Estimated by a model fitted to DFT

F migration by the vacancy mechanism in AlAs [F-43m] (zinc-blende, on As's site, paired with a vacancy of As, charge +1) was studied in ML-predicted r2SCAN, where its migration barrier equals 2.54 eV.
The B_Mg–Cl_O pair in periclase (magnesia) was studied in ML-HSE06 (remark: shallow levels aren't counted), where its transition level ε(−/2−) measured from the VBM equals 6.49 eV.
Within ML-estimated HSE06, a vacancy of Ga next to interstitial Cu in wurtzite GaN [P63mc] is found to have a pair binding energy ((V_Ga–Cu_i)^•• from V_Ga^• + Cu_i^•, energy released on pairing) of 2.03 eV.
Within surrogate HSE06, the Sr_Hf–Hf_i pair in zircon-type hafnium orthosilicate is found to have a pair binding energy (neutral defects, energy released on pairing) of 11.27 eV.
The Au_Si–Co_i pair in diamond cubic silicon [Fd-3m] was studied in ML-estimated HSE06 (remark: shallow levels aren't counted), where its transition level ε(+/0) measured from the VBM equals 0.3 eV.
The Ta_Ga–O_i pair in IGZO [P2/m] (compositionally ordered alloy) was studied in estimated HSE06, where its pair binding energy (neutral defects, energy released on pairing) equals 2.64 eV.
Within ML-estimated HSE06, the In_Hf–La_Hf pair in m-hafnium dioxide (remark: shallow levels aren't counted) is found to have a transition level ε(+/0) measured from the VBM of 0.35 eV.
Diffusion of interstitial Fe in ordered ferroelectric Hf0.5Zr0.5O2 [Pc] (net charge 0) was studied in ML-estimated HSE06, where its migration barrier equals 1.5 eV.
The Mg_Zr–Zr_O pair in baddeleyite (zirconium oxide) was studied in ML-HSE06 (remark: shallow levels aren't counted), where its transition level ε(0/−) measured down from the CBM equals 0.98 eV.
The O_C–Sn_C pair in 4H-silicon carbide was studied in surrogate HSE06, where its pair binding energy ((O_C–Sn_C)^× from O_C^× + Sn_C^×, energy released on pairing) equals 1.39 eV.
C-vacancy-assisted migration of C-site Zn in rock-salt titanium monocarbide [Fm-3m] was studied in ML-predicted r2SCAN, where its migration barrier equals 4.53 eV.
Within ML-predicted HSE06, the Mg_Be–S_O pair in wurtzite beryllia (remark: shallow levels aren't counted) is found to have a transition level ε(3+/2+) measured from the VBM of 0.08 eV.
The Li_Al–P_Al pair in alpha-aluminium oxide was studied in estimated HSE06 (remark: shallow levels aren't counted), where its transition level ε(0/2−) measured from the VBM equals 5.76 eV.
Within ML-estimated HSE06, the Li_Si–S_O pair in alpha-quartz silicon dioxide [P3221] is found to have a pair binding energy ((Li_Si–S_O)^•• from Li_Si^• + S_O^•, energy released on pairing) of 7.17 eV.
Within surrogate HSE06, the W_Sc–C_i pair in C-type scandium(III) oxide (remark: shallow levels aren't counted) is found to have a transition level ε(5+/4+) measured down from the CBM of 3.88 eV.
The In_Ga–Zn_Ga pair in β-gallia [C2/m] was studied in estimated HSE06, where its pair binding energy (Fermi level at the host's own trapped hole's level, energy released on pairing) equals 0.01 eV.
Sn on B's site next to a vacancy of As in cubic BAs [F-43m] was studied in ML-HSE06 (remark: shallow levels aren't counted), where its transition level ε(0/−) measured from the VBM equals 1.71 eV.
Within surrogate HSE06, diffusion of interstitial Fe in tetragonal stannous oxide [P4/nmm] (singly positive) is found to have a migration barrier of 0.47 eV.
The Ni_Ga–Mn_i pair in zinc-blende gallium(III) arsenide was studied in ML-estimated HSE06 (remark: shallow levels aren't counted), where its transition level ε(+/0) measured down from the CBM equals 0.72 eV.
Within ML-HSE06, the Sb_Ge–Se_Ge pair in alpha-germanium (remark: shallow levels aren't counted) is found to have a transition level ε(3+/2+) measured from the VBM of 0.17 eV.
O-vacancy-assisted migration of O-site Cl in tetragonal strontium titanium oxide [I4/mcm] (singly positive) was studied in ML-estimated r2SCAN, where its migration barrier equals 1.84 eV.
Within ML-predicted HSE06, Fe on Si's site next to P on Ge's site in zinc-blende SiGe [F-43m] (an ordered alloy) is found to have a pair binding energy ((Fe_Si–P_Ge)^• from Fe_Si^× + P_Ge^•, energy released on pairing) of 0.33 eV.
The Co_i–Na_i pair in wurtzite aluminum nitride was studied in ML-HSE06, where its pair binding energy ((Co_i–Na_i)^••• from Co_i^•• + Na_i^•, energy released on pairing) equals -0.92 eV.
Within ML-estimated r2SCAN, As migration by the vacancy mechanism in Mo [Im-3m] (bcc, on Mo's site, paired with a vacancy of Mo) is found to have a migration barrier of 1.53 eV.
Within surrogate HSE06, the Na_Zn–N_i pair in sphalerite zinc telluride (remark: shallow levels aren't counted) is found to have a transition level ε(0/−) measured from the VBM of 0.58 eV.
Within ML-predicted HSE06, the Ca_Zn–H_i pair in zinc-blende ZnS is found to have a pair binding energy (Fermi level at the valence band maximum, energy released on pairing) of 0.36 eV.
Within estimated r2SCAN, diffusion of interstitial N in zinc-blende gallium(III) phosphide [F-43m] (net charge 0) is found to have a migration barrier of 1.33 eV.
The Cl_N–F_N pair in disilicon dinitride oxide [Cmc21] was studied in ML-HSE06, where its pair binding energy (neutral defects, energy released on pairing) equals 1.14 eV.
Within surrogate HSE06, C migration by the interstitial mechanism in ZrSiO4 [I41/amd] (zircon-type, charge 0) is found to have a migration barrier of 1.8 eV.
The C_i–Co_i pair in zinc-blende ZnSe was studied in ML-HSE06 (remark: shallow levels aren't counted), where its transition level ε(2+/+) measured from the VBM equals 0.29 eV.
Within surrogate HSE06, the Mo_In–N_i pair in bixbyite indium sesquioxide (remark: shallow levels aren't counted) is found to have a transition level ε(4+/2+) measured down from the CBM of 2.07 eV.